Values estimated by a neural network for real and hypothetical materials:

monoclinic Cu2SiSe3(010) on cubic InP(110) by ML-r2SCAN+rVV10 (remark: this method failed a lab check) -> interface separation energy 1.01 J/m^2